Crystal	Method	Remark	Electron barrier [eV]
Ta (110)/rhombohedral GeTe (112̄0) Schottky contact	ML-r2SCAN+rVV10 with HSE06 band edges	this method failed a lab check	0.5
Cu₃Al (001)/GeAsSe (001) Schottky contact	ML-r2SCAN+rVV10 with HSE06 band edges	this method failed a lab check	0.9
Mo₃Si (111)/ZnSiN₂ (010) Schottky contact	ML-r2SCAN+rVV10 with HSE06 band edges	this method failed a lab check	2.3
Al (100)/InSb (100) Schottky contact	ML-r2SCAN+rVV10 with HSE06 band edges	this method failed a lab check	0.0
Pt (110)/ZnSe₂ (110) Schottky contact	ML-r2SCAN+rVV10 with HSE06 band edges	this method failed a lab check	1.2
CoGe (001)/K₂UO₄ (001) Schottky contact	ML-r2SCAN+rVV10 with HSE06 band edges	this method failed a lab check	0.8
Cr₃Si (111)/PbSe (100) Schottky contact	ML-r2SCAN+rVV10 with HSE06 band edges	this method failed a lab check	-0.1
Ta₂N (101̄0)/GeS (100) Schottky contact	ML-r2SCAN+rVV10 with HSE06 band edges	this method failed a lab check	0.6